Machine-learning estimates, not calculations

Within ML-r²SCAN+rVV10, a Pt3Si (11-1)/InPS4 (100) stack (remark: this method failed a lab check: work of separation) is found to have a work of separation of 1.15 J/m².